Task: estimate the ML-r2SCAN+rVV10 result for cubic MgSe2(110) covered by hexagonal ScB2(10-11).
Answer: shortest interatomic distance across the interface 2.03 Å

Task: estimate the ML-r2SCAN+rVV10 result for tetragonal Ba2ZnN2(001) covered by orthorhombic BiGaO3(100).
Answer: shortest interatomic distance across the interface 2.22 Å

Q: What does ML-r2SCAN+rVV10 give for cubic MgO(100) covered by orthorhombic Na2S5(110)?
A: The shortest interatomic distance across the interface is 2.44 Å.

Q: What does ML-r2SCAN+rVV10 give for P-43m Cu3VSe4(110) on I-4 Ni3P(110)?
A: The shortest interatomic distance across the interface is 2.22 Å.

Task: estimate the ML-r2SCAN+rVV10 result for cubic CaTe(100) covered by cubic MgS(100).
Answer: shortest interatomic distance across the interface 2.99 Å

Task: estimate the ML-r2SCAN+rVV10 result for orthorhombic Nb3B4(001) covered by cubic Ge(111).
Answer: shortest interatomic distance across the interface 2.53 Å

Q: What does ML-r2SCAN+rVV10 give for cubic RbBr(110) covered by TaN(10-10) (P-6m2)?
A: The shortest interatomic distance across the interface is 3.08 Å.

Q: What does ML-r2SCAN+rVV10 give for rhombohedral InF3(10-14) covered by hexagonal TaB2(10-11)?
A: The shortest interatomic distance across the interface is 1.85 Å.

Task: estimate the ML-r2SCAN+rVV10 result for cubic InP(111)B covered by tetragonal Ba4Sb2O(101).
Answer: shortest interatomic distance across the interface 2.46 Å

Task: estimate the ML-r2SCAN+rVV10 result for cubic CoSi2(110) covered by orthorhombic Rb2S3(110).
Answer: shortest interatomic distance across the interface 2.23 Å

Q: What does ML-r2SCAN+rVV10 give for hexagonal CrSb(0001) covered by tetragonal Sn(100)?
A: The shortest interatomic distance across the interface is 2.81 Å.

Q: What does ML-r2SCAN+rVV10 give for cubic YP(100) covered by orthorhombic AlInN2(010) [wurtzite (10-10)]?
A: The shortest interatomic distance across the interface is 2.27 Å.